Estimates, from a fitted model

For each compound: ML-estimated formation enthalpy [eV/atom]; ML-estimated Debye temperature [kelvins]; ML-estimated heat conductivity [W/(m K)]
NbRu4O10: -1.5 530 8.6
Cs2Ca3Ga4PbO11: -2.4 320 1.50
Nd3ONSe2: -2.5 260 2.23
Sn0.87Bi0.13: -0.04 160 21.5
Bi8S3: -0.16 150 0.77
BaY2S4: -2.5 300 1.89
BiPd3: -0.29 190 17.1
OsSe4 (C2/c): -0.23 170 3.24
SrNi5: -0.09 360 35.6
CoOF: -1.6 430 9.6
TiGa: -0.48 450 29.7
FOP: -2.2 220 3.65
GaGeRu2: -0.42 410 27.1
cubic K0.79Bi1.21O3 (Pm-3m): -1.3 290 15.5
CeMo2: 0.00 210 16.9
Zn7Te2Se5: -0.78 260 6.3
Al2Ni: -0.47 490 91
Sm2S17: -0.65 220 1.12
La5Ni4: -0.31 160 2.60
Rb2In2NiSn: -0.29 160 3.79
SbF5 (antimony pentafluoride): -2.3 230 2.57
SmIO: -3.0 200 2.85
Cd3NiSe2Br4: -0.79 150 0.93
Rb2Co7: 0.18 220 17.5